ML-r2SCAN meta-GGA predicts that orthorhombic Y5Cu4Si2Ru4Rh7 (space group Cmmm) has a bulk over shear modulus of 2.67. ML-r²SCAN+rVV10 predicts that tetragonal Sm2V2BiAsO3 (space group I4/mmm) has a mean sound speed of 2.83 km/s. ML-r2SCAN meta-GGA gives orthorhombic Mg3WAu (space group Cmcm) a least unscreened plasma energy over polarisations of 3.15 eV. ML-r2SCAN meta-GGA gives orthorhombic La2RuRhSi4 (space group Amm2) a longitudinal sound speed of 5.52 km/s.